According to ML-DFT (r2SCAN), MgPt on hafnium silicate, with 4.5 O/nm² at the interface (remark: a learned potential made the glass) has an unrelaxed work of adhesion of 2.58 J/m2.
At the ML-DFT (r2SCAN) level, IrMo on amorphous HfO2 with 7 O/nm² between them (remark: a learned potential made the glass) shows an unrelaxed work of adhesion of 2.84 J/m2.